Estimated by a model fitted to DFT

film of LiPd(0001) on K(111) | estimated r2SCAN+rVV10 | interfacial work of separation 1.43 J m⁻²